Neural-network predictions for real and hypothetical materials.

ML-HSE06 with spin–orbit coupling predicts that the GaSb₀.₉₃₇₅As₀.₀₆₂₅/aluminum phosphide interface on a (110) Ge substrate (remark: this method failed a lab check) has a hole barrier from the first layer into the second of 2.0 eV.
ML-HSE06 with spin–orbit coupling gives Al0.3125Ga0.6875As/AlSb on GaAs(001) (remark: this method failed a lab check) a hole barrier from the first layer into the second of -0.9 eV.
ML-HSE06 with spin–orbit coupling predicts that the In₀.₇₅Ga₀.₂₅As₀.₄₃₇₅P₀.₅₆₂₅/Al₀.₃₇₅In₀.₆₂₅As interface on a (001) InP substrate (remark: this method failed a lab check) has a hole barrier from the first layer into the second of -0.1 eV.
ML-HSE06 with spin–orbit coupling gives the GaP₀.₁₂₅As₀.₈₇₅/In₀.₇₅Ga₀.₂₅As₀.₁₈₇₅P₀.₈₁₂₅ interface on a (001) GaAs substrate (remark: this method failed a lab check) a hole barrier from the first layer into the second of 0.2 eV.
ML-HSE06 with spin–orbit coupling predicts that GaSb/In0.6875Al0.3125As0.75Sb0.25 on GaSb(110) (remark: this method failed a lab check) has a hole barrier from the first layer into the second of 0.5 eV.
ML-HSE06 with spin–orbit coupling predicts that the Al₀.₉₃₇₅In₀.₀₆₂₅P/Ga₀.₉₃₇₅In₀.₀₆₂₅As interface on a (110) GaAs substrate (remark: this method failed a lab check) has a hole barrier from the first layer into the second of -0.9 eV.
ML-HSE06 with spin–orbit coupling predicts that Al0.625Ga0.375As0.875P0.125/Si0.25Ge0.75 on Ge(110) (remark: this method failed a lab check) has a hole barrier from the first layer into the second of -0.9 eV.
ML-HSE06 with spin–orbit coupling gives the Ga₀.₆₈₇₅In₀.₃₁₂₅P/Zn₀.₅₆₂₅Cd₀.₄₃₇₅S₀.₉₃₇₅Te₀.₀₆₂₅ interface on a (001) InP substrate (remark: this method failed a lab check) a hole barrier from the first layer into the second of 0.7 eV.